Surrogate-model predictions

We ran ML-predicted r2SCAN+rVV10 on P-3m1 Ho2O2Se(0001) on R3m MoS2(0001) and found that its W$_{sep}$ is 0.38 J m-2.
We ran ML-predicted r2SCAN+rVV10 on P6/mmm ScB2(10-11) on P-43m Cu3VS4(110) (remark: this method failed a lab check: work of separation) and found that its W$_{sep}$ is 1.92 J m-2.